Predictions of a model fitted to DFT for real and hypothetical materials (not first-principles results)

Formula & Space group & Theory & Effective mass of electrons [m0] \\
\hline
Fr3PrSi3O9 & Pmn21 & ML-DFT-r2SCAN & 0.42 \\
Cs2CO3 & P21/c & ML-DFT-r2SCAN & 0.57 \\
Cs3LuBi2Se6 & P31m & ML-r²SCAN+rVV10 & 0.36 \\
C$_{12}$H$_{12}$Cl$_2$GaN & P2$_1$ & ML-r²SCAN+rVV10 & 6.5 \\
UCdS$_2$Cl$_4$ & P$\bar{1}$ & ML-r²SCAN+rVV10 & 28 \\
RbCoZrSe$_3$ & P2$_1$/m & ML-DFT-r2SCAN & 0.83 \\
Ca$_2$U$_2$Cu$_3$Tc$_4$O$_{18}$ & P$\bar{1}$ & ML-r²SCAN+U & 5.5 \\
Fr$_2$NaAlF$_6$ & Fm$\bar{3}$m & ML-DFT-r2SCAN & 0.40 \\
In$_4$Ge$_4$Si$_4$AsP$_3$ & Cm & ML-r²SCAN+rVV10 & 0.148 \\
Tb$_2$Mn$_2$O$_7$ & Fd$\bar{3}$m & ML-r²SCAN+U & 0.89 \\
Tl$_4$SnSe$_4$ & C2/m & ML-r²SCAN+rVV10 & 0.42 \\
Cd$_3$Sc(CO$_3$)F$_7$ & Cmcm & ML-DFT-r2SCAN & 0.58 \\
AlAs$_3$(PO$_4$)$_6$ & R3 & ML-DFT-r2SCAN & 1.39 \\
In2WN4 & P2/c & ML-r²SCAN+rVV10 & 0.76 \\
Sb2S6O21 & P-1 & ML-r²SCAN+rVV10 & 3.4 \\
ZnV$_2$Se$_6$ & P321 & ML-DFT-r2SCAN & 1.63 \\